# ML estimates for materials that may not exist

compound & method & remark & result \\
\hline
Sr$_{0.8}$Nb$_{0.2}$O$_{1.3}$/monolayer MoS$_{2}$ stack & ML-r2SCAN with hybrid band edges & a learned potential made the glass; this method failed a lab check & CBO (Sr$_{0.8}$Nb$_{0.2}$O$_{1.3}$ relative to MoS$_{2}$) 3.3 eV \\
ZrO$_{2}$/In$_{2}$AsP stack & ML-r2SCAN with hybrid band edges & a learned potential made the glass; this method failed a lab check & CBO (ZrO$_{2}$ relative to In$_{2}$AsP) 2.4 eV \\
Si$_{2}$Y$_{2}$O$_{7}$/AlGaAs$_{2}$ stack & ML-r2SCAN with hybrid band edges & a learned potential made the glass; this method failed a lab check & CBO (Si$_{2}$Y$_{2}$O$_{7}$ relative to AlGaAs$_{2}$) 1.9 eV \\
amorphous Mg0.9Nb0.1O1.15 on 4H-SiC & ML-r2SCAN with hybrid band edges & a learned potential made the glass; this method failed a lab check & CBO (Mg$_{0.9}$Nb$_{0.1}$O$_{1.15}$ relative to 4H-SiC) 0.0 eV \\
Tm$_{2}$O$_{3}$/InSb stack & ML-r2SCAN with hybrid band edges & a learned potential made the glass; this method failed a lab check; 4f levels left out & CBO (Tm$_{2}$O$_{3}$ relative to InSb) 3.0 eV \\
Tm$_{0.8}$Si$_{0.2}$O$_{1.16}$N$_{0.29}$/4H-SiC stack & ML-r2SCAN with hybrid band edges & a learned potential made the glass; this method failed a lab check; 4f levels left out & CBO (Tm$_{0.8}$Si$_{0.2}$O$_{1.16}$N$_{0.29}$ relative to 4H-SiC) 0.5 eV \\
amorphous SiO2 on Ge7Sn & ML-r2SCAN with hybrid band edges & a learned potential made the glass; this method failed a lab check & CBO (SiO$_{2}$ relative to Ge$_{7}$Sn) 4.5 eV \\
Be$_{0.7}$In$_{0.3}$O$_{1.15}$/4H-SiC stack & ML-r2SCAN with hybrid band edges & a learned potential made the glass; this method failed a lab check & CBO (Be$_{0.7}$In$_{0.3}$O$_{1.15}$ relative to 4H-SiC) -0.8 eV \\
Sc$_{2}$O$_{3}$/Ga$_{2}$AsP stack & ML-r2SCAN with hybrid band edges & a learned potential made the glass; this method failed a lab check & CBO (Sc$_{2}$O$_{3}$ relative to Ga$_{2}$AsP) 1.5 eV \\
In$_{2}$O$_{3}$/InAs stack & ML-r2SCAN with hybrid band edges & a learned potential made the glass; this method failed a lab check & CBO (In$_{2}$O$_{3}$ relative to InAs) 0.0 eV \\
Sn$_{0.8}$Al$_{0.2}$O$_{1.9}$/Si stack & ML-r2SCAN with hybrid band edges & a learned potential made the glass; this method failed a lab check & CBO (Sn$_{0.8}$Al$_{0.2}$O$_{1.9}$ relative to Si) -1.2 eV \\
B$_{0.6}$P$_{0.4}$O$_{1.9}$/monolayer MoSe$_{2}$ stack & ML-r2SCAN with hybrid band edges & a learned potential made the glass; this method failed a lab check & CBO (B$_{0.6}$P$_{0.4}$O$_{1.9}$ relative to MoSe$_{2}$) 2.9 eV \\
amorphous Bi0.7Ga0.3O1.5 on GaN & ML-r2SCAN with hybrid band edges & a learned potential made the glass; this method failed a lab check & CBO (Bi$_{0.7}$Ga$_{0.3}$O$_{1.5}$ relative to GaN) 0.4 eV \\
amorphous Si0.6Ca0.4O1.6 on 4H-SiC & ML-r2SCAN with hybrid band edges & a learned potential made the glass; this method failed a lab check & CBO (Si$_{0.6}$Ca$_{0.4}$O$_{1.6}$ relative to 4H-SiC) 1.9 eV \\
Ba$_{0.5}$Si$_{0.5}$O$_{1.29}$N$_{0.14}$/InGaAs$_{2}$ stack & ML-r2SCAN with hybrid band edges & a learned potential made the glass; this method failed a lab check & CBO (Ba$_{0.5}$Si$_{0.5}$O$_{1.29}$N$_{0.14}$ relative to InGaAs$_{2}$) 3.0 eV \\
ZrO$_{1.45}$N$_{0.36}$/InAlAs$_{2}$ stack & ML-r2SCAN with hybrid band edges & a learned potential made the glass; this method failed a lab check & CBO (Zr$_{1}$O$_{1.45}$N$_{0.36}$ relative to InAlAs$_{2}$) 0.9 eV \\
Mg$_{0.5}$Dy$_{0.5}$O$_{1.07}$N$_{0.12}$/4H-SiC stack & ML-r2SCAN with hybrid band edges & a learned potential made the glass; this method failed a lab check; 4f levels left out & CBO (Mg$_{0.5}$Dy$_{0.5}$O$_{1.07}$N$_{0.12}$ relative to 4H-SiC) -0.2 eV \\
amorphous Si0.6B0.4O1.8 on monolayer MoS2 & ML-r2SCAN with hybrid band edges & a learned potential made the glass; this method failed a lab check & CBO (Si$_{0.6}$B$_{0.4}$O$_{1.8}$ relative to MoS$_{2}$) 3.5 eV \\
Hf$_{0.8}$Zr$_{0.2}$O$_{1.71}$N$_{0.19}$/monolayer WS$_{2}$ stack & ML-r2SCAN with hybrid band edges & a learned potential made the glass; this method failed a lab check & CBO (Hf$_{0.8}$Zr$_{0.2}$O$_{1.71}$N$_{0.19}$ relative to WS$_{2}$) 1.7 eV \\
Lu$_{2}$O$_{3}$/monolayer MoTe$_{2}$ stack & ML-r2SCAN with hybrid band edges & a learned potential made the glass; this method failed a lab check & CBO (Lu$_{2}$O$_{3}$ relative to MoTe$_{2}$) 2.6 eV \\
Nd$_{0.6}$Zr$_{0.4}$O$_{1.7}$/GaN stack & ML-r2SCAN with hybrid band edges & a learned potential made the glass; this method failed a lab check; 4f levels left out & CBO (Nd$_{0.6}$Zr$_{0.4}$O$_{1.7}$ relative to GaN) 1.6 eV \\
amorphous Al0.7Zr0.3O1.65 on 4H-SiC & ML-r2SCAN with hybrid band edges & a learned potential made the glass; this method failed a lab check & CBO (Al$_{0.7}$Zr$_{0.3}$O$_{1.65}$ relative to 4H-SiC) 1.0 eV \\
Zr$_{0.7}$Mg$_{0.3}$O$_{1.7}$/4H-SiC stack & ML-r2SCAN with hybrid band edges & a learned potential made the glass; this method failed a lab check & CBO (Zr$_{0.7}$Mg$_{0.3}$O$_{1.7}$ relative to 4H-SiC) 0.5 eV \\
Lu$_{0.9}$Mg$_{0.1}$O$_{1.45}$/GaN stack & ML-r2SCAN with hybrid band edges & a learned potential made the glass; this method failed a lab check & CBO (Lu$_{0.9}$Mg$_{0.1}$O$_{1.45}$ relative to GaN) 1.3 eV \\